Values estimated by a neural network for real and hypothetical materials

The (100) surface of Sc2Co21B6 [Fm-3m] was studied in ML-RPBE, where its adsorption energy of OH by RPBE equals -1.25 eV.
a Mg2SnSe4(001) slab [I4/mmm, tetragonal] was studied in an ML model of the study of adsorption in HSE06 (starting from r2SCAN+rVV10's structures), where its adsorption energy of H by HSE06 equals 0.37 eV.
a La28CeSn7Sb7RhC9(20-1) slab [C2/m, monoclinic] was studied in an ML model of the study of adsorption in HSE06 (starting from r2SCAN+rVV10's structures), where its adsorption energy of H by HSE06 equals -0.88 eV.
The (001) surface of Au6GaAl [I4/mmm] was studied in ML-r2SCAN meta-GGA, where its adsorption energy of H by r2SCAN equals 0.19 eV.
A (100)-oriented surface of zirconium carbide (ZrC) [Fm-3m, cubic] was studied in ML-r2SCAN meta-GGA, where its adsorption energy of F by r2SCAN equals -0.75 eV.
Within an ML model of the study of adsorption in HSE06 (starting from r2SCAN's structures), a TaPtGe(101) slab [Pnma, orthorhombic] is found to have an adsorption energy of NH3 by HSE06 of -1.29 eV.
Within ML-r2SCAN meta-GGA, a Mg2InN(11-23) slab [R-3m, rhombohedral] is found to have an adsorption energy of N by r2SCAN of 0.01 eV.
The (130) surface of Nb4CAs2 [Pbam] was studied in ML-RPBE, where its adsorption energy of O by RPBE equals -2.02 eV.